These calculated values have been blurred a little, so none is exact

monoclinic hafnium dioxide (P2_1/c, No. 14), S-on-O substitution next to a H interstitial | approximate HSE06 (remark: a level of S_O–H_i may be missing) | E_bind (> 0 is attractive) for neutral pair from neutral constituents: 0.75 eV